Product: Ba<sub>3</sub>Al<sub>2</sub>MoO<sub>9</sub>
ML-estimated electronic permittivity: 2.54